Output of a DFT surrogate for materials that may not exist:

| formula | space group | method | estimated energy difference ΔE (absorption onset minus band gap) [eV] |
|---|---|---|---|
| C10Ge12I10Se8 | P-1, No. 2 | ML-r2SCAN+rVV10 shifted to the HSE06 gap | 0.270 |
| Sn18F20V4O8 | P-1, No. 2 | ML-r2SCAN+rVV10 shifted to the HSE06 gap | 0.190 |
| C12H11Cl3N3Fe | P1, No. 1 | ML-r2SCAN+rVV10 shifted to the HSE06 gap | 0.077 |
| CaZnS2 | Pmn21, No. 31 | ML-r2SCAN+rVV10 shifted to the HSE06 gap | 0.158 |